Q: What does ML-r2SCAN+rVV10 give for the interface between Au(111) and NbC(110) (remark: this method failed a lab check)?
A: The interface separation energy is 2.81 J/m^2.

Q: What does ML-r2SCAN+rVV10 give for CuPd(110) on MgTiO3(0001) (ilmenite structure) (remark: this method failed a lab check)?
A: The interface separation energy is 0.98 J/m^2.

Task: estimate the ML-r2SCAN+rVV10 result for the interface between RuAl(110) and PbWO4(101) (remark: this method failed a lab check).
Answer: interface separation energy 0.78 J/m^2

Q: What does ML-r2SCAN+rVV10 give for Ti(0001) on B-ended Mo2B(001) (CuAl2 structure) (remark: this method failed a lab check)?
A: The interface separation energy is 5.51 J/m^2.

Q: What does ML-r2SCAN+rVV10 give for the interface between Zn(0001) and TiN(001) (remark: this method failed a lab check)?
A: The interface separation energy is 1.16 J/m^2.

Q: What does ML-r2SCAN+rVV10 give for the interface between Y(0001) and Al-ended Ti2AlN(0001) (remark: this method failed a lab check)?
A: The interface separation energy is 2.68 J/m^2.

Q: What does ML-r2SCAN+rVV10 give for Cd(0001) on TaN(10−11) (ε-TaN structure) (remark: this method failed a lab check)?
A: The interface separation energy is 1.62 J/m^2.

Task: estimate the ML-r2SCAN+rVV10 result for the interface between CuZn(110) and W-ended WC(0001) (remark: this method failed a lab check).
Answer: interface separation energy 3.98 J/m^2